Properties predicted by machine learning for real and hypothetical materials (not simulated directly)

formula & symmetry & case & functional & remark & result \\
\hline
Sr$_2$CoVO$_6$ & P$\bar{1}$ & Co–V antisite pair, charge: 0 & ML-r²SCAN+U & - & defect formation energy E$_{form}$ of a closely spaced antisite pair 0.8 eV \\
Sn$_2$PtSi$_3$(111) slab & Fmmm & - & ML-BEEF-vdW, on RPBE's structures & - & CH$_3$ adsorption energy (BEEF-vdW) 0.2 eV \\
BeZn$_4$Ga$_3$S$_{12}$ & P2$_1$ & - & ML-r2SCAN & - & electronic contribution to the dielectric constant from r2SCAN 6.0 \\
1L zirconium nitride chloride/rhodium(100) & - & - & ML-r²SCAN+rVV10 with HSE06 band edges & this method failed a lab check & n-type barrier height 0.2 eV \\
Ge$_{0.1875}$Si$_{0.8125}$/Sn$_{0.0625}$Si$_{0.9375}$, pseudomorphic on Si$_{0.5}$Ge$_{0.5}$(001) & - & - & ML-HSE06 with spin–orbit coupling & this method failed a lab check & conduction-band edge of Si$_{0.9375}$Sn$_{0.0625}$ above that of Si$_{0.8125}$Ge$_{0.1875}$ 0.0 eV \\
Cs$_3$KCdCl$_6$ & R$\bar{3}$c & - & ML-r²SCAN+rVV10 & - & effective mass (holes) 10 m0 \\
Tl$_3$NpO$_4$(OH)$_2$·3H$_2$O & C2/c & - & ML-r2SCAN & - & G-modulus 9 GPa \\
In$_2$AlAsP$_2$ & I$\bar{4}$m2 & - & ML-r²SCAN+rVV10 & - & formation energy -0.5 eV/atom \\
C$_{19}$H$_{11}$N$_3$ & P$\bar{1}$ & N on the H site & ML-DD-RSH-CAM & further charges may be stable & transition level ε(+1/0) measured from the VBM 0.6 eV \\
δ-Ni$_2$Si(001) on a monoclinic PbTi$_3$O$_7$(100) substrate & - & - & ML-r²SCAN+rVV10 with HSE06 band edges & this method failed a lab check & n-type barrier height 0.7 eV \\
Sc$_3$Rh$_4$Zn(10$\bar{1}$0) slab & R$\bar{3}$m & - & ML-r2SCAN & - & work function Φ 3.7 eV \\
Na$_2$TiO$_3$(111) slab & C2/c & - & ML-RPBE & - & energy of adsorption of CO (GGA-RPBE) -0.4 eV \\
Dy3FeAg2S7 & C2/m & - & ML-r²SCAN+rVV10 & - & effective mass (holes) 1.0 m0 \\
Hf$_2$Sc$_4$Mn$_2$SiS$_{14}$ & Pmma & - & ML-r²SCAN and r²SCAN+rVV10 & - & ε$_{inf}$ 7.2 \\
Bi$_2$Sn$_2$Te$_5$(11$\bar{2}$2) slab & P$\bar{3}$m1 & - & ML-r2SCAN & - & surface energy per unit area 0.3 J m-2 \\
Na$_2$NiO$_2$ & P$\bar{1}$ & calculated at 300 K & ML-r2SCAN & - & κ$_{lat}$ without phonon-isotope scattering 6 W/m-K \\
glassy Al$_{0.84}$In$_{0.1}$Si$_{0.06}$O$_{1.53}$ & - & - & ML-r²SCAN+rVV10 & a learned potential made the glass & gravimetric density 3.6 g/cm^3 \\
H in Ru at 400 K & - & - & ML-r2SCAN & - & Gibbs energy of GB segregation -0.5 eV \\
stack of two Pt$_2$SbS$_2$ monolayers & - & - & ML-r²SCAN+rVV10 & this method failed a lab check & interfacial work of separation 0.54 J m-2 \\
glassy zirconium hafnium aluminum oxynitride (Hf/(Zr+Hf+Al) = 0.36, Al/(Zr+Hf+Al) = 0.25, N/(N+O) = 0.08) & - & - & ML-r²SCAN+rVV10 & a learned potential made the glass & gravimetric density 6.6 g/cm^3 \\
fcc aluminum(100) on a monoclinic manganese phosphorus trisulfide (001) substrate & - & - & ML-r²SCAN+rVV10 with HSE06 band edges & this method failed a lab check & n-type barrier height 0.7 eV \\
glassy B$_{0.54}$Sr$_{0.36}$P$_{0.1}$O$_{1.42}$ & - & - & ML-r²SCAN+rVV10 & a learned potential made the glass & gravimetric density 3.3 g/cm^3 \\
YIr$_2$/gallium nitride (0001) stack & - & - & ML-r²SCAN with HSE06 band edges & this method failed a lab check & n-type barrier height 1.2 eV \\
YNi$_2$Te$_3$(110) slab & P2$_1$/m & - & ML-r2SCAN & - & surface energy per unit area 0.3 J m-2 \\
vanadium(310) slab & P4$_2$/mnm & - & ML-r2SCAN & - & surface energy per unit area 2.7 J m-2 \\
glassy Zr$_{0.51}$In$_{0.26}$Zn$_{0.23}$O$_{1.64}$ & - & - & ML-r²SCAN+rVV10 & a learned potential made the glass & energy of formation from the elements -2.8 eV/atom \\
In0.5625Al0.1875Ga0.25As0.4375P0.5625/In0.3125Ga0.6875As on InP(001) & - & - & ML-HSE06 with spin–orbit coupling & this method failed a lab check & valence-band edge of In$_{0.5625}$Al$_{0.1875}$Ga$_{0.25}$As$_{0.4375}$P$_{0.5625}$ above that of In$_{0.3125}$Ga$_{0.6875}$As -0.3 eV \\
Co$_9$Ge$_2$Si & Immm & - & ML-r2SCAN & - & K$_0$ 202 GPa \\
KPaO$_3$ & R$\bar{3}$c & - & ML-r²SCAN+rVV10 & - & K$_0$ 117 GPa \\
glassy Nb$_{0.93}$Hf$_{0.07}$O$_{2.46}$ & - & - & ML-r²SCAN+rVV10 & a learned potential made the glass & modulus of elasticity 68 GPa \\
GaSb$_{0.6875}$As$_{0.3125}$/Mg$_{0.625}$Hg$_{0.375}$S, pseudomorphic on InP(110) & - & - & ML-HSE06 with spin–orbit coupling & this method failed a lab check & conduction-band edge of Hg$_{0.375}$Mg$_{0.625}$S above that of GaAs$_{0.3125}$Sb$_{0.6875}$ -0.5 eV \\
BaHf$_{10}$MgAs$_{12}$ & P6$_3$/mmc & - & ML-r2SCAN & - & formation energy -1.1 eV/atom \\